Estimated by a model fitted to DFT

film of CaSnO3(001) (Pnma) on Sr3SiO(100) (Pnma) / ML-predicted r2SCAN+rVV10 / work of separation 1.6 J/m²
film of NaMgF3(010) (Pnma) on BeP2(110) (C2/c) / ML-predicted r2SCAN+rVV10 / work of separation 0.36 J/m²
film of BaNbO3(100) (Pm-3m) on Ti2GaC(0001) (P63/mmc) / ML-predicted r2SCAN+rVV10 / work of separation 2.8 J/m²
film of Al(100) (Fm-3m) on NdBO3(101) (Pnma) / ML-predicted r2SCAN+rVV10 (remark: this method failed a lab check: work of separation) / work of separation 0.74 J/m²
F-43m TiCoSb(110) on Fd-3m Ge(100) / ML-predicted r2SCAN+rVV10 / work of separation 2.48 J/m²
film of NbSe3(001) (P21/m) on Ba2NF(0001) (R-3m) / ML-predicted r2SCAN+rVV10 (remark: this method failed a lab check: work of separation) / work of separation 0.62 J/m²
film of NbRu(110) (P4/mmm) on HgCdTe2(001) (P-4m2) [zincblende (100)] / ML-predicted r2SCAN+rVV10 (remark: this method failed a lab check: work of separation) / work of separation 2.11 J/m²
film of Y2C(0001) (R-3m) on PrMg2(111) (Fd-3m) / ML-predicted r2SCAN+rVV10 / work of separation 1.77 J/m²
film of BaAu2O4(112) (I41/a) on SrAu2O4(112) (I41/a) / ML-predicted r2SCAN+rVV10 / work of separation 1.97 J/m²
film of Y2GeO5(10-1) (C2/c) on BaGeF6(11-20) (R-3m) / ML-predicted r2SCAN+rVV10 / work of separation 0.77 J/m²
P4/mmm CoPt(001) on Pm-3m TaIr3(111) / ML-predicted r2SCAN+rVV10 / work of separation 4.83 J/m²
film of Cu(100) (Fm-3m) on AgAlO2(10-10) (P63/mmc) / ML-predicted r2SCAN+rVV10 (remark: this method failed a lab check: work of separation) / work of separation 1.59 J/m²